Estimated by a model fitted to DFT

| formula | space group | case | method | result |
|---|---|---|---|---|
| silicon-I | - | antimony–manganese defect pair (Sb_Si–Mn_i) | estimated HSE06 hybrid DFT | binding energy of the complex (n-type limit, E_F = E_c, > 0 is attractive) 0.2 eV |
| m-hafnium dioxide | - | sodium–strontium defect pair (Na_Hf–Sr_Hf) | ML-HSE06 hybrid DFT | binding energy of the complex (E_F = E_v + E_g/2, > 0 is attractive) -1.05 eV |
| 4H-silicon carbide | - | germanium–lithium defect pair (Ge_Si–Li_i) | ML-HSE06 hybrid DFT | binding energy of the complex (neutral defects, > 0 is attractive) 0.12 eV |
| corundum (aluminium oxide) | - | chlorine–iron defect pair (Cl_O–Fe_i) | estimated HSE06 hybrid DFT | binding energy of the complex (Cl_O (q = +1) + Fe_i (q = +3) ⇌ (Cl_O-Fe_i) (q = +4), > 0 is attractive) -1.06 eV |
| monoclinic zirconium oxide | P2_1/c | strontium–carbon defect pair (Sr_Zr–C_i) | ML-HSE06 hybrid DFT | binding energy of the complex (Sr_Zr (q = -1) + C_i (q = +4) ⇌ (Sr_Zr-C_i) (q = +3), > 0 is attractive) 1.41 eV |
| tetragonal strontium titanium oxide | - | beryllium–sodium defect pair (Be_Sr–Na_Sr) | estimated HSE06 hybrid DFT | binding energy of the complex (Be_Sr (q = +1) + Na_Sr (q = -1) + h⁺ ⇌ (Be_Sr-Na_Sr) (q = +1), > 0 is attractive) 0.08 eV |
| rutile titania | - | lithium–strontium defect pair (Li_Ti–Sr_Ti) | surrogate HSE06 hybrid DFT | binding energy of the complex (E_F = E_v + E_g/2, > 0 is attractive) -0.27 eV |
| zinc-blende gallium(III) arsenide | - | lanthanum–tin defect pair (La_Ga–Sn_Ga) | ML-predicted HSE06 hybrid DFT | binding energy of the complex (neutral defects, > 0 is attractive) -0.01 eV |
| low quartz (silicon dioxide) | - | tin–tin defect pair (Sn_Si–Sn_Si) | surrogate HSE06 hybrid DFT | binding energy of the complex (p-type limit, E_F = E_v, > 0 is attractive) -0.09 eV |
| monoclinic gallia | - | sodium–oxygen defect pair (Na_i–O_i) | surrogate HSE06 hybrid DFT | binding energy of the complex (Na_i (q = +1) + O_i (q = 0) ⇌ (Na_i-O_i) (q = +1), > 0 is attractive) 0.3 eV |
| diamond-cubic germanium | - | bismuth–molybdenum defect pair (Bi_Ge–Mo_Ge) | surrogate HSE06 hybrid DFT | binding energy of the complex (E_F = E_v + E_g/2, > 0 is attractive) 0.36 eV |
| wurtzite GaN | P63mc | C on Ga's site next to Zr on Ga's site | ML-HSE06 hybrid DFT | binding energy of the complex (neutral defects, > 0 is attractive) 0.79 eV |
| InGaZnO4 (IGZO) | P2/m | titanium–nitrogen defect pair (Ti_Zn–N_i), ordered mixed crystal | estimated HSE06 hybrid DFT | binding energy of the complex (Ti_Zn (q = +2) + N_i (q = 0) ⇌ (Ti_Zn-N_i) (q = +2), > 0 is attractive) 0.17 eV |
| cubic diamond (carbon) | - | chlorine–oxygen defect pair (Cl_C–O_C) | ML-predicted HSE06 hybrid DFT | binding energy of the complex (Cl_C (q = 0) + O_C (q = -1) ⇌ (Cl_C-O_C) (q = -1), > 0 is attractive) 6.42 eV |
| CuAu-I ordered InGaAs2 | P-4m2 | chlorine–sodium defect pair (Cl_As–Na_In), ordered mixed crystal | ML-estimated HSE06 hybrid DFT | binding energy of the complex (neutral defects, > 0 is attractive) 2.87 eV |
| wurtzite AlN | P63mc | Sc on Al's site next to interstitial K | ML-predicted HSE06 hybrid DFT | binding energy of the complex (neutral defects, > 0 is attractive) 0.35 eV |
| α-quartz germanium oxide | - | arsenic–potassium defect pair (As_Ge–K_Ge) | ML-predicted HSE06 hybrid DFT | binding energy of the complex (n-type limit, E_F = E_c, > 0 is attractive) 0.4 eV |
| cubic BAs | F-43m | N on As's site next to Si on As's site | estimated HSE06 hybrid DFT | binding energy of the complex (E_F = E_v + E_g/2, > 0 is attractive) 0.12 eV |